Please note that all values here are machine-learned estimates of the indicated method's results, not actual calculations or measurements. Some random noise has been added.

The predicted solute segregation energy (energy with the dopant at its preferred interface site less that with it in the semiconductor) for an interface between Er₅Si₃ and Si (001) containing P on the Si sublattice (remark: an idealized interface), using estimated r2SCAN, is -1.7 eV.
Estimated HSE06 predicts the binding energy of the complex for neutral defects (> 0 is attractive) for a defect pair of substitutional Nb on the Ge site and substitutional Au on the Si site in zinc-blende Si0.5Ge0.5 (an ordered alloy) to be about 1.7 eV.
Going by estimated r2SCAN, the relaxed separation work for the K (110)/Si-terminated La₂SiO₅ (010) (X1 oxyorthosilicate type) boundary decorated with 8.1 atoms/nm² of Cl (remark: not checked against measurements) should be about 0.3 J/m².
The estimated HSE06 prediction for the pairing energy (isolated neutral defects minus neutral pair, positive if bound) of F on the Se sublattice and Ga substituting for Mo on neighbouring sites in monolayer MoSe₂ is 2.2 eV.
